Approximate values: calculated results with some random noise added.

Note that the approximate r²SCAN+rVV10 with HSE06 band edges VBM of PbFI relative to PtSSe for PtSSe on PbFI (remark: this method failed a lab check: barrier for holes) is about -1.19 eV.
Question: For H_i diffusion in cubic BN (F-43m, zinc-blende, +1 charge state), what is the E_mig for 3D diffusion in approximate HSE06 hybrid DFT? Answer: about 0.9 eV.
This section concerns AlAs0.0625P0.9375/In0.0625Ga0.9375As on In0.1875Al0.8125P(001), whose CBM of In0.0625Ga0.9375As relative to AlAs0.0625P0.9375 in approximate HSE06 + spin-orbit coupling is about 0.24 eV.
Property: segregation energy relative to the bulk; system: the P_Si defect coordinated to 2 Ge and 2 Si at site 2 in plane 2 of Si0.5Ge0.5/a-Ti0.50(Si,Ge)0.50 junction sample 3; approximate r²SCAN (VASP, relaxed) value: about -0.78 eV.
Approximate HSE06 + spin-orbit coupling | the In0.0625Al0.6875Ga0.25N/GaN interface on GaN(0001) | CBM of GaN relative to In0.0625Al0.6875Ga0.25N | -0.7 eV
The table lists the approximate HSE06 hybrid DFT (−1/−2) thermodynamic transition level above the valence band edge for a Mg–vacancy defect pair (Mg_Al–V_Al) in wurtzite AlN (P63mc) (remark: Mg_Al–v_Al can rearrange into a lower defect) as about 2.34 eV.
For a system consisting of a vacancy–H defect pair (V_Ca–H_i) in cubic CaF2 (remark: v_Ca–H_i(-3) may not be converged), the approximate PBE0 (−1/−3) thermodynamic transition level above the valence band edge is 7.64 eV.
Question: For migration of the N_C–V_C pair in cubic SiC (F-43m, 3C, +2 charge state, unpaired electrons: 1), what is the highest solute-jump saddle-point energy E_sp in approximate HSE06 hybrid DFT? Answer: 4.24 eV.
Approximate HSE06 (VASP, unrelaxed) puts the ΔSBH for electrons for the Al-on-Ge defect in atomic layer 5 (site 3, next to 1 Ge and 3 Si atoms) of the Si0.5Ge0.5/amorphous Ti0.33(Si,Ge)0.67 junction, sample 4 at 1.18 eV.
Q: What is the approximate r²SCAN (Ansatz, on a learned potential's structure, mesh ang: 32) E_seg per defect for Cu Σ11(113) GB + S_Cu (loose site, 2× cell)? A: -0.15 eV.
System: He_i diffusion in cubic Pt (Fm-3m, fcc); functional: approximate r2SCAN meta-GGA; E_mig for 3D diffusion: 0.22 eV.
Within the approximate r²SCAN+rVV10 with HSE06 band edges approximation, the VBM of MoS2 relative to LaOCl for a bilayer with LaOCl on top of MoS2 (remark: this method failed a lab check: barrier for holes) takes the value 2.20 eV.
Applied to the C-on-Ge defect in atomic layer 2 (site 3, next to 1 Ge and 3 Si atoms) of the Si0.5Ge0.5/amorphous Ti0.33(Si,Ge)0.67 junction, sample 1, approximate r²SCAN (Ansatz, unrelaxed) gives the ΔSBH for electrons as about 0.07 eV.
In approximate HSE06 hybrid DFT, the E_bind (neutral defects, positive means attraction) associated with a F–Li defect pair (F_O–Li_Zn) in wurtzite ZnO (remark: a level of Li_Zn(0) may be missing; Li_Zn probably holds its hole too weakly here) is 2.86 eV.
Approximate r²SCAN (VASP, relaxed) predicts the segregation energy relative to the bulk for As replacing Ge at site 1 of an amorphous Ti0.50(Si,Ge)0.50 film in contact with Si0.5Ge0.5 (sample 16, coordination: 3 Ti, 1 Ge, 1 Si) to be about -1.28 eV.
Note that the approximate r²SCAN+rVV10 with HSE06 band edges CBM of BiOCl relative to WSeS for BiOCl on WSeS is -0.3 eV.
The metastable (+7/+6) thermodynamic transition level below the conduction band edge that approximate HSE06 hybrid DFT assigns to a C–Ta defect pair (C_O–Ta_Hf) in orthorhombic HfO2 (Pca21) (remark: C_O–Ta_Hf(+7) may not be converged) is about 3.7 eV.
Note that the approximate HSE06 hybrid DFT E_bind (neutral defects, positive means attraction) for a S–Zn defect pair (S_Si–Zn_Si) in c-Si is about 3.27 eV.
